# Values estimated by a neural network for real and hypothetical materials

ML-r²SCAN gives F24Li9Nd4Rb3 [P-1] a shear elastic modulus of 27.6 GPa.

ML-PBEsol + spin-orbit coupling predicts that Ti4NbRu [C2/m] has a bulk resistivity at room temperature of 49 uOhm cm.